## amorphous Zr–Bi–O (28.2 at.% Zr, 6.2 at.% Bi and 65.6 at.% O)
ML-r2SCAN+rVV10 results
remark: a learned potential made the glass
density: 6.15 g/cm³

## amorphous GeTeSe (atomic ratio Ge:Te:Se = 51:38:11)
ML-r2SCAN+rVV10 results
remark: a learned potential made the glass
density: 5.38 g/cm³

## amorphous La–Sn–O (19.4 at.% La, 17.2 at.% Sn and 63.4 at.% O)
ML-r2SCAN+rVV10 results
remark: a learned potential made the glass
density: 6.34 g/cm³

## amorphous NiTiHfZr (atomic ratio Ni:Ti:Hf:Zr = 68:17:9:6)
ML-r2SCAN results
remark: a learned potential made the glass
density: 8.88 g/cm³

## amorphous Zn77Ta23 oxide
ML-r2SCAN+rVV10 results
remark: a learned potential made the glass
density: 6.53 g/cm³

## amorphous Al–Si–B–O–N (25 at.% Al, 14.8 at.% Si, 1.2 at.% B, 38.9 at.% O and 20 at.% N)
ML-r2SCAN+rVV10 results
remark: a learned potential made the glass
density: 2.95 g/cm³

## amorphous Ge14In16Se70
ML-r2SCAN+rVV10 results
remark: a learned potential made the glass
density: 4.74 g/cm³

## amorphous Hf–Al–Zr–O–N (14.5 at.% Hf, 12.3 at.% Al, 10.4 at.% Zr, 52.2 at.% O and 10.7 at.% N)
ML-r2SCAN+rVV10 results
remark: a learned potential made the glass
density: 6.71 g/cm³

## amorphous Hf–La–Lu–O–N (29.1 at.% Hf, 5 at.% La, 1.4 at.% Lu, 58.1 at.% O and 6.5 at.% N)
ML-r2SCAN+rVV10 results
remark: a learned potential made the glass
density: 9.07 g/cm³

## amorphous Zr–W–O (31.1 at.% Zr, 1.6 at.% W and 67.2 at.% O)
ML-r2SCAN+rVV10 results
remark: a learned potential made the glass
density: 5.63 g/cm³

## amorphous AsS (atomic ratio As:S = 23:77)
ML-r2SCAN+rVV10 results
remark: a learned potential made the glass
density: 2.59 g/cm³

## amorphous FeZrCo (atomic ratio Fe:Zr:Co = 83:9:8)
ML-r2SCAN results
remark: a learned potential made the glass
density: 7.64 g/cm³

## amorphous InSe (atomic ratio In:Se = 11:89)
ML-r2SCAN+rVV10 results
remark: a learned potential made the glass
density: 4.58 g/cm³

## amorphous Si–Al–Zr–O–N (25.5 at.% Si, 8.2 at.% Al, 5.5 at.% Zr, 33.4 at.% O and 27.3 at.% N)
ML-r2SCAN+rVV10 results
remark: a learned potential made the glass
density: 3.26 g/cm³

## amorphous Hf–Sc–O–N (22 at.% Hf, 16.6 at.% Sc, 46.7 at.% O and 14.7 at.% N)
ML-r2SCAN+rVV10 results
remark: a learned potential made the glass
density: 7.49 g/cm³

## amorphous Te–Ge–Nb–Ta–O (21.1 at.% Te, 6.5 at.% Ge, 2.9 at.% Nb, 2 at.% Ta and 67.5 at.% O)
ML-r2SCAN+rVV10 results
remark: a learned potential made the glass
density: 5.39 g/cm³

## amorphous Ni78Ba22 oxynitride with 20% N
ML-r2SCAN+rVV10 results
remark: a learned potential made the glass
density: 5.68 g/cm³

## amorphous Sn–Si–Ga–Zn–O (19 at.% Sn, 8.4 at.% Si, 4.6 at.% Ga, 3.2 at.% Zn and 64.9 at.% O)
ML-r2SCAN+rVV10 results
remark: a learned potential made the glass
density: 5.29 g/cm³

## amorphous B80Ca14Mg6 oxynitride with 59% N
ML-r2SCAN+rVV10 results
remark: a learned potential made the glass
density: 2.37 g/cm³

## amorphous Ti–Si–Ba–Zn–O (15.3 at.% Ti, 12 at.% Si, 5.1 at.% Ba, 4 at.% Zn and 63.6 at.% O)
ML-r2SCAN+rVV10 results
remark: a learned potential made the glass
density: 3.73 g/cm³

## amorphous Sb46In37Ga17 oxide
ML-r2SCAN+rVV10 results
remark: a learned potential made the glass
density: 6.29 g/cm³

## amorphous GeAsSeS (atomic ratio Ge:As:Se:S = 22:28:11:39)
ML-r2SCAN+rVV10 results
remark: a learned potential made the glass
density: 3.58 g/cm³

## amorphous GeSiTeS (atomic ratio Ge:Si:Te:S = 33:29:30:8)
ML-r2SCAN+rVV10 results
remark: a learned potential made the glass
density: 4.39 g/cm³

## amorphous HfTe (atomic ratio Hf:Te = 19:81)
ML-r2SCAN+rVV10 results
remark: a learned potential made the glass
density: 6.42 g/cm³

## amorphous Si–Al–Ge–O (26 at.% Si, 7.97 at.% Al, 0.69 at.% Ge and 65.34 at.% O)
ML-r2SCAN+rVV10 results
remark: a learned potential made the glass
density: 2.35 g/cm³

## amorphous TaSbTeSe (atomic ratio Ta:Sb:Te:Se = 48:10:11:31)
ML-r2SCAN+rVV10 results
remark: a learned potential made the glass
density: 10.03 g/cm³

## amorphous Hf–Nb–Zn–O (18.3 at.% Hf, 8.3 at.% Nb, 8 at.% Zn and 65.4 at.% O)
ML-r2SCAN+rVV10 results
remark: a learned potential made the glass
density: 7.53 g/cm³

## amorphous Zr–Y–O (30.2 at.% Zr, 3.7 at.% Y and 66 at.% O)
ML-r2SCAN+rVV10 results
remark: a learned potential made the glass
density: 5.49 g/cm³

## amorphous Si59Al32Y9 oxide
ML-r2SCAN+rVV10 results
remark: a learned potential made the glass
density: 2.73 g/cm³

## amorphous Si63Al24Sr13 oxynitride with 56% N
ML-r2SCAN+rVV10 results
remark: a learned potential made the glass
density: 3.16 g/cm³

## amorphous Te71Ni20B9 oxynitride with 55% N
ML-r2SCAN+rVV10 results
remark: a learned potential made the glass
density: 4.87 g/cm³

## amorphous Si–Ca–Al–O (26.6 at.% Si, 8.7 at.% Ca, 1.1 at.% Al and 63.6 at.% O)
ML-r2SCAN+rVV10 results
remark: a learned potential made the glass
density: 2.52 g/cm³